Compound & Method & Remark & Ideal work of separation (W$_{sep}$) [J m⁻²] \\
\hline
Cmcm Ta$_{3}$N$_{5}$(110)/Fm-3m RbF(100) interface & ML-r²SCAN+rVV10 & this method failed a lab check & 0.8 \\
Fm-3m Pb(100)/R-3m AgScO$_{2}$(01-12) interface & ML-r²SCAN+rVV10 & this method failed a lab check & 0.6 \\
I4$_{1}$/a CaZnF$_{4}$(001)/P6$_{3}$/mmc InGaO$_{3}$(10-12) interface & ML-r²SCAN+rVV10 & this method failed a lab check & 1.5 \\
R-3m Sr2NBr(0001) on P21/c As2Se3(010) & ML-r²SCAN+rVV10 & this method failed a lab check & 0.2 \\
I4/mcm Mo$_{5}$Si$_{3}$(110)/Fm-3m PbSe(110) interface & ML-r²SCAN+rVV10 & this method failed a lab check & 1.9 \\
Im-3m Nb(110)/P6$_{3}$/mmc Zr(10-10) interface & ML-r²SCAN+rVV10 & this method failed a lab check & 3.8 \\
P4/mmm MnGa(001)/Pm-3m MgAu(100) interface & ML-r²SCAN+rVV10 & this method failed a lab check & 2.9 \\
Pm-3m TiRu(110) on Cmcm TiSi2(001) & ML-r²SCAN+rVV10 & this method failed a lab check & 4.2 \\
Fm-3m TbAs(100) on F-43m YNiBi(110) & ML-r²SCAN+rVV10 & this method failed a lab check & 1.3 \\
P6$_{3}$/mcm Ta$_{5}$N$_{6}$(0001)/P-3m1 SrMg$_{2}$Bi$_{2}$(0001) interface & ML-r²SCAN+rVV10 & this method failed a lab check & 1.8 \\
P-62m NaO(10-10)/I4/mmm Sr$_{3}$Ti$_{2}$O$_{7}$(001) interface & ML-r²SCAN+rVV10 & this method failed a lab check & 1.1 \\
I-42d CdGeAs$_{2}$(100)/Pm-3m BaSnO$_{3}$(100) interface & ML-r²SCAN+rVV10 & this method failed a lab check & 1.1 \\
Fm-3m MgO(100)/I-42d AgInSe$_{2}$(110) interface & ML-r²SCAN+rVV10 & this method failed a lab check & 0.3 \\
Fm-3m Ca(100)/R-3m RbLuS$_{2}$(0001) interface & ML-r²SCAN+rVV10 & this method failed a lab check & 0.1 \\
F-43m AlAs(100)/P4/nmm BiOF(001) interface & ML-r²SCAN+rVV10 & this method failed a lab check & 1.0 \\
Fm-3m NaF(100)/P2$_{1}$/m PbTi$_{3}$O$_{7}$(001) interface & ML-r²SCAN+rVV10 & this method failed a lab check & 0.7 \\
I4/mcm CuAl2(110) on Pm-3m LaPd3(110) & ML-r²SCAN+rVV10 & this method failed a lab check & 3.7 \\
C2/c Cu6Sn5(110) on Fm-3m LaP(100) & ML-r²SCAN+rVV10 & this method failed a lab check & 1.3 \\
Fm-3m BaF$_{2}$(110)/Pm-3m BaSnO$_{3}$(110) interface & ML-r²SCAN+rVV10 & this method failed a lab check & 0.9 \\
P-6m2 WC(10-10)/P2$_{1}$/c TaON(11-1) interface & ML-r²SCAN+rVV10 & this method failed a lab check & 2.0 \\
Fdd2 Sr$_{3}$As$_{4}$(010)/Immm CsO(011) interface & ML-r²SCAN+rVV10 & this method failed a lab check & 0.4 \\
P6/mmm YSi2(11-20) on Pnma Pd3B(010) & ML-r²SCAN+rVV10 & this method failed a lab check & 3.2 \\
Fd-3m Si(110)/Immm Sr$_{2}$PdO$_{3}$(101) interface, lattice match 2 & ML-r²SCAN+rVV10 & this method failed a lab check & 1.3 \\
F-43m BP(110)/Fm-3m NbN(100) interface & ML-r²SCAN+rVV10 & this method failed a lab check & 1.8 \\